# Surrogate-model predictions for possibly hypothetical materials (not simulated directly)

Calculations on C₁₀H₁₄CuN₄O₁₂ in P1̄ with ML-r²SCAN+rVV10 yield a Debye temperature of 374 K.
Calculations on Ca2ZnLa2 in C2/m with ML-DFT (r2SCAN) yield a Debye temperature of 191 K.
Calculations on La₂Pd₂Al in Immm with ML-DFT (r2SCAN) yield a Debye temperature of 208 K.
With ML-DFT (r2SCAN), we obtain for Ba₅Si₃ in P4/ncc a Debye temperature of 183 K.
With ML-r²SCAN+rVV10, we obtain for BeAu₂O₃(OH)F in Cmcm a Debye temperature of 298 K.
Calculations on HoAlGe in Cmcm with ML-DFT (r2SCAN) yield a Debye temperature of 358 K.
With ML-DFT (r2SCAN), we obtain for V₇Al₂ in P3̄m1 a Debye temperature of 481 K.
Calculations on Zr14Ti9Si14Ni21 in P4/mmm with ML-DFT (r2SCAN) yield a Debye temperature of 526 K.